Properties predicted by machine learning for materials that may not exist (not simulated directly).

Formula & Space group & Method & Conduction-band effective mass [m0] \\
\hline
Na$_{3}$AlF$_{6}$ & R3 & ML-r2SCAN meta-GGA & 0.6 \\
Ca$_{2}$MnN$_{3}$ & P$\bar{1}$ & ML-r2SCAN meta-GGA & 2.2 \\
BaCaInAgO4 & P4/mmm & ML-r2SCAN meta-GGA & 0.4 \\
Zn$_{20}$Si$_{2}$Ge$_{3}$S$_{30}$ & P$\bar{1}$ & ML-r2SCAN meta-GGA & 0.3 \\
CsCu$_{5}$O$_{3}$ & P$\bar{3}$m1 & ML-r2SCAN+U & 1.5 \\
Ra$_{3}$In$_{2}$O$_{5}$F$_{2}$ & I4/mmm & ML-r2SCAN meta-GGA & 0.3 \\
MgZnSe$_{2}$ & Cm & ML-r2SCAN+rVV10 & 0.18 \\
HgLa2Te4 & Pnma & ML-r2SCAN+rVV10 & 0.6 \\